Estimates from a network trained on simulations for possibly hypothetical materials:

Formula	Symmetry	Case	Method	Remark	Result
HfTl4Si26C30	R-3m, rhombohedral	native carbon interstitial (C_i), at the chemical potential limit most favorable to the defect	ML-r2SCAN with HSE06 band edges	further charges may be stable	formation energy ΔEf with the Fermi level at the center of the bandgap 4.4 eV
BaPO3F (barium monofluorophosphate)	Pnma, orthorhombic	vacancy on the fluorine sublattice (V_F), at the chemical potential limit most favorable to the defect	ML-r2SCAN with HSE06 band edges	further charges may be stable	formation energy ΔEf with the Fermi level at the center of the bandgap 0.7 eV
YBiSe3	P21/m, monoclinic	tin atom occupying a bismuth lattice site (Sn_Bi), at the chemical potential limit most favorable to the defect	ML-r2SCAN+rVV10 with HSE06 band edges	further charges may be stable	formation energy ΔEf with the Fermi level at the center of the bandgap 0.4 eV
Zn2SnSiAs4	I-4, tetragonal	vacancy on the arsenic sublattice (V_As), at the chemical potential limit most favorable to the defect	ML-r2SCAN+rVV10 with HSE06 band edges	further charges may be stable	formation energy ΔEf with the Fermi level at the center of the bandgap 1.9 eV
BaMn3S4	Pbcm	N on S's site, in the growth that favours it most	ML-r2SCAN+rVV10 with HSE06 band edges	further charges may be stable	formation energy ΔEf with the Fermi level at the center of the bandgap 1.9 eV
PmBO3	Pnma, orthorhombic	fluorine atom occupying an oxygen lattice site (F_O), at the chemical potential limit most favorable to the defect	ML-r2SCAN with HSE06 band edges	further charges may be stable	formation energy ΔEf with the Fermi level at the center of the bandgap 0.5 eV
MgGa2H2F6	P-3m1, trigonal	hydrogen on the gallium site (H_Ga), at the chemical potential limit most favorable to the defect	ML-r2SCAN+rVV10 with HSE06 band edges	further charges may be stable	formation energy ΔEf with the Fermi level at the center of the bandgap 2.7 eV
Ca2BiBr	C2/c, monoclinic	calcium on the bismuth site (Ca_Bi), at the chemical potential limit most favorable to the defect	ML-r2SCAN+rVV10 with HSE06 band edges	further charges may be stable	formation energy ΔEf with the Fermi level at the center of the bandgap 2.3 eV
BaAuSi2N3	P21/m	Ba vacancy, in the growth that favours it most	ML-r2SCAN with HSE06 band edges	further charges may be stable	formation energy ΔEf with the Fermi level at the center of the bandgap 2.5 eV
HfTiO4 (hafnium titanate)	P-1, triclinic	interstitial hydrogen atom (H_i)	an ML model of the study of a defect (r2SCAN, against HSE06's band edges, with one trapped carrier's self-interaction removed)	further charges may be stable	defect formation enthalpy at mid-gap EF under the growth conditions most favourable to the defect 0.2 eV
AlAsO3 (aluminum arsenite)	P6322, hexagonal	native oxygen interstitial (O_i), at the chemical potential limit most favorable to the defect	ML-r2SCAN with HSE06 band edges	further charges may be stable	formation energy ΔEf with the Fermi level at the center of the bandgap 2.2 eV
BaMoO4 (barium molybdate)	I41/a, tetragonal	vacancy on the barium sublattice (V_Ba), at the chemical potential limit most favorable to the defect	ML-r2SCAN with HSE06 band edges	further charges may be stable	formation energy ΔEf with the Fermi level at the center of the bandgap 1.5 eV